orthorhombic CoN3Sr2 (Cmce)
functional: ML-r²SCAN
mh*: 1.96 mₑ

Zr2NiGa3 (R-3m)
functional: ML-GGA-PBEsol
predicted E_gap: 0.00 eV

NiAl(110) in contact with LaGaO3(120) (orthorhombic perovskite structure)
functional: ML-r2SCAN+rVV10
remark: this method failed a lab check
work of separation W_sep: 1.34 J m⁻²

rhombohedral ordered Mg0.5Cd0.5Se (R3m), diffusion of interstitial Mg, ion charge: 2, path: the easiest
functional: ML-HSE06 on a learned potential's paths
diffusion barrier: 0.84 eV

LiTi2V3O12 (Cmcm)
functional: ML-r²SCAN
compression modulus: 76 GPa

La2Ni3/3C-SiC(001) Schottky junction
functional: ML-r2SCAN with HSE06 band edges
remark: this method failed a lab check
n-type SBH: 0.53 eV

Ni, dilute Rh solute
functional: ML-r²SCAN
enthalpy of dissolution of the solute from its elemental form: 0.18 eV

Y16Zr15SiO56 (R-3m)
functional: ML-r²SCAN
predicted E_gap: 3.32 eV

SrHCl(001) [P4/nmm]/Mg3Sb2(10-11) [P-3m1]
functional: ML-r2SCAN+rVV10 with HSE06 band edges
valence band offset (SrHCl relative to Mg3Sb2): -3.62 eV

monoclinic H6Li2O6Sn (P2_1/c), (011) slab, from the bulk band edges
functional: ML-r2SCAN+rVV10
ionization potential: 6.52 eV

cubic EuPt2 (Fd-3m)
functional: ML-r²SCAN
intraband plasma frequency: 3.61 eV

tetragonal CuSiW4 (P4/mcc), (100) slab
functional: ML-r²SCAN
workfunction: 4.58 eV